Within ML-DFT (r2SCAN), amorphous SiO2/HfO2 with an oxide layer of 75% U and 25% Gd (remark: a learned potential made the glass; this method failed a lab check; the HfO2 is largely crystalline) is found to have a threshold voltage shift of -0.213 V.
a-SiO2/(Li,Ce)O_x/a-HfO2 (Li:Ce = 75:25 in the interlayer) was studied in ML-DFT (r2SCAN) (remark: a learned potential made the glass; this method failed a lab check; the HfO2 is largely crystalline), where its threshold voltage shift equals -0.840 V.
amorphous SiO2/HfO2 with an oxide layer of 75% Ce and 25% Ge was studied in ML-DFT (r2SCAN) (remark: a learned potential made the glass; this method failed a lab check; the HfO2 is largely crystalline), where its threshold voltage shift equals -0.467 V.
a-SiO2/(Sn,Ta)O_x/a-HfO2 (Sn:Ta = 75:25 in the interlayer) was studied in ML-DFT (r2SCAN) (remark: a learned potential made the glass; this method failed a lab check; the HfO2 is largely crystalline), where its threshold voltage shift equals -0.092 V.